Formula, Method, Remark, Unrelaxed work of separation [J/m²]
"Au₃Tl gate electrode on ZrO₂, interfacial oxygen 7 nm⁻²", ML-r2SCAN meta-GGA, a learned potential made the glass, 2.6
BeW on amorphous ZrO2, ML-r2SCAN meta-GGA, a learned potential made the glass, 3.2
Lu3W on amorphous ZrO2 with 2 O/nm² between them, ML-r2SCAN meta-GGA, a learned potential made the glass, 4.7
crystalline Zr3GaC4 on amorphous HfO2, ML-r2SCAN meta-GGA, a learned potential made the glass, 2.8
crystalline Ta₃MoN₄ gate electrode on ZrO₂, ML-r2SCAN meta-GGA, a learned potential made the glass, 1.4
Ti₃V gate electrode on HfO₂, ML-r2SCAN meta-GGA, a learned potential made the glass, 4.2
"Zr₃Sr gate electrode on HfO₂, interfacial oxygen 2 nm⁻²", ML-r2SCAN meta-GGA, a learned potential made the glass, 3.2
MoV₃ gate electrode on ZrO₂, ML-r2SCAN meta-GGA, a learned potential made the glass, 3.6
"Bi₃Co gate electrode on HfO₂, interfacial oxygen 2 nm⁻²", ML-r2SCAN meta-GGA, a learned potential made the glass, 1.1
W₃Ta gate electrode on SiO₂, ML-r2SCAN meta-GGA, a learned potential made the glass, 2.1
AlN gate electrode on ZrO₂, ML-r2SCAN meta-GGA, a learned potential made the glass, 3.2
"largely disordered La₃Ru gate electrode on Al₂O₃, interfacial oxygen 4.5 nm⁻²", ML-r2SCAN meta-GGA, a learned potential made the glass, 3.3
largely disordered TiOs gate electrode on Al₂O₃, ML-r2SCAN meta-GGA, a learned potential made the glass, 3.6
RuSb on amorphous Al2O3, ML-r2SCAN meta-GGA, a learned potential made the glass, 0.2
ScZn gate electrode on SiO₂, ML-r2SCAN meta-GGA, a learned potential made the glass, 2.5
NbTi gate electrode on HfSiO₄, ML-r2SCAN meta-GGA, a learned potential made the glass, 2.8